Calculated results with some random noise added

With approximate r2SCAN, we obtain for Ar in interstitial configuration, q = 0 in 4H-SiC (remark: At the highest saddle the closed shell isn't the lowest electronic state) a migration barrier (within the (0 0 1) plane) of 1.87 eV.
Calculations on Br migration by the interstitial mechanism in HfO2 (Pca21) (polar orthorhombic, charge -1) with approximate HSE06 (remark: In r2SCAN a form with the displaced host atom further from the guest, or the host further rearranged, lies up to 0.3 eV below the lowest compact form) yield a migration energy (along [0 0 1]) of 1.14 eV.
With approximate r2SCAN, we obtain for interstitial Zn atoms with charge +2 in Sc2O3 (Ia-3) (bixbyite) a long-range migration barrier (in all three dimensions) of 0.66 eV.